Neural-network predictions for possibly hypothetical materials (not first-principles results):

Q: What does ML-r2SCAN give for Pb4Zr3TeO13 in R3m, No. 160?
A: The ε_elec from r2SCAN is 5.38.

Task: estimate the ML-r2SCAN result for ZnGa2TiN4 in Pc, No. 7.
Answer: ΔE_f -0.83 eV atom⁻¹

Q: What does ML-r2SCAN give for ReSi3 in P-4m2, No. 115?
A: The direction-averaged coefficient of linear thermal expansion (CLTE) at 300 K is 5.8 ppm/°C.

Task: estimate the ML-r2SCAN result for BaSrZn2 in Pmc21.
Answer: ΔE_f -0.18 eV atom⁻¹

Q: What does ML-r2SCAN with HSE06 band edges give for the point defect Be_B in boron nitride (BN) in P63mc, No. 186 (in the growth regime where the defect forms most readily) (remark: further charges may be stable)?
A: The formation energy for E_F in the middle of the band gap is -0.46 eV.

Q: What does ML-HSE06 give for a (0001)-oriented surface of Ca3SiGeSe4 in R3, No. 146 (from the bulk band edges)?
A: The ionization potential is 5.14 eV.

Q: What does ML-r2SCAN+rVV10 give for the Rh(111)/MgTiO3(10−14) (ilmenite type) interface (remark: this method failed a lab check)?
A: The ideal work of separation (W_sep) is 1.26 J/m^2.

Q: What does ML-r2SCAN give for Ga4GeSb2Se in I-4?
A: The ε_elec from r2SCAN is 14.6.

Task: estimate the ML-r2SCAN with HSE06 band edges result for the point defect N_S in Cu2MgSiTeS3 in Cm, No. 8 (in the growth regime where the defect forms most readily) (remark: further charges may be stable).
Answer: formation energy for E_F in the middle of the band gap 1.99 eV

Q: What does ML-r2SCAN give for the (101) surface of NaCo2Se2 in I4/mmm?
A: The work function Φ is 4.32 eV.

Q: What does ML-HSE06 give for amorphous magnesium silicon oxynitride (Mg0.59Si0.41O0.72N0.46) (remark: a learned potential made the glass)?
A: The estimated band gap E_g including band-tail states is 3.85 eV.

Q: What does an ML model of the study of adsorption in HSE06 (starting from r2SCAN's structures) give for a (112)-oriented surface of HfNi2N2 in I4/mmm, No. 139?
A: The DFT-HSE06 adsorption energy of atomic hydrogen is -0.86 eV.

Q: What does ML-r2SCAN+rVV10 with HSE06 band edges give for the RuAl(110)/GeO2(0001) (quartz structure) interface?
A: The n-type SBH is 0.49 eV.

Q: What does ML-HSE06 give for osmium digermanide (OsGe2) in Pnma, No. 62?
A: The estimated E_gap is 0.64 eV.

Q: What does ML-r2SCAN+rVV10 give for amorphous Ca72Hf20Cu8 oxynitride with 5% N (remark: a learned potential made the glass)?
A: The elastic modulus is 82 GPa.

Q: What does ML-HSE06 give for the point defect H_i in HoCu2O4 in C2/c, No. 15 (remark: further charges may be stable; 4f levels left out)?
A: The acceptor ionization energy (0/1−) is 1.92 eV.

Q: What does ML-r2SCAN with HSE06 band edges give for Gd5Si3 on SiGe(001) (remark: this method failed a lab check; 4f levels left out)?
A: The n-type SBH is 0.38 eV.

Q: What does ML-r2SCAN give for RhSn3 in P42/mnm, No. 136 (remark: without LO-TO splitting)?
A: The maximum zone-center phonon frequency (no LO-TO splitting) is 199 1/cm.

Task: estimate the ML-r2SCAN result for the (001) surface of Mn4VCu24Ge6 in Fmmm.
Answer: surface energy σ 1.26 J/m^2

Task: estimate the ML model of the study of adsorption in HSE06 (starting from r2SCAN's structures) result for the (010) surface of ZnHgTe2 in Pna21.
Answer: CO adsorption energy (HSE06) -0.19 eV

Task: estimate the ML-r2SCAN+rVV10 result for an orthorhombic Hf3AlN(001)/rock-salt InTe(100) junction (remark: this method failed a lab check).
Answer: separation work 2.11 J/m^2

Q: What does ML-r2SCAN+rVV10 give for a (100)-oriented surface of RbPuF5 in C2/c, No. 15?
A: The ionization potential is 6.06 eV.

Task: estimate the ML-r2SCAN+rVV10 with HSE06 band edges result for monolayer BiOI on VN(100) (remark: this method failed a lab check).
Answer: n-type SBH -0.51 eV

Q: What does ML-r2SCAN give for a-SiO2/a-HfO2 (oxide layer: 50% Rb + 50% Y, 3.6×10¹⁴ cations/cm²) (remark: a learned potential made the glass; this method failed a lab check; the HfO2 is largely crystalline)?
A: The ΔV_th is -1.264 V.